README: all listed values are machine-learned estimates of what the stated method would give and should not be cited as calculations or measurements. Some random noise has been added.

With the ML-estimated HSE06 functional, the neutral-pair binding energy for an extra Fe atom between lattice sites immediately neighbouring Cu occupying one Hf site in Hf0.5Zr0.5O2 in hafnia's polar orthorhombic form, with Hf and Zr in alternate (001) planes works out to about 6.03 eV.
The binding energy that ML-estimated HSE06 assigns to the nearest-neighbour configuration of the vanadium-on-Ga substitution and Pt at a site normally held by Ga in zinc-blende GaP (remark: all defects neutral) is 0.7 eV.
In the case of Cl at a site normally held by As as a nearest neighbour of substitutional Li on the B site in zinc-blende BAs, the pair binding strength (energy by which the neutral pair lies below its separate neutral constituents) from ML-estimated HSE06 is about 3.7 eV.
ML-estimated HSE06 defect binding energy (pair and separate parts all uncharged, positive means bound) for the nearest-neighbour configuration of the Br-on-Se substitution and Re on the Zn sublattice in zinc-blende ZnSe: 0.2 eV.
